ML-estimated Young's modulus of Pt0.05V0.95 (Im-3m, no. 229) is 146 GPa at RT.

The ML-estimated tensile modulus of Sr2Cl2O is usually quoted as 53 GPa.